Compound; Space group; Functional; Remark; Result
CdSbS2Cl; Pnma; ML-HSE; -; predicted bandgap energy 2.47 eV
SiO2/HfO2 (amorphous, oxide dipole layer with Li/La = 50/50); -; ML-r²SCAN; "a learned potential made the glass; this method failed a lab check; the HfO2 is largely crystalline"; Vth shift -0.775 V
monolayer WS2/RuAl(110); -; ML-r2SCAN+rVV10; -; unrelaxed work of adhesion 1.36 J m⁻²
KRbTiS3; C2/c; ML-HSE; -; predicted bandgap energy 2.28 eV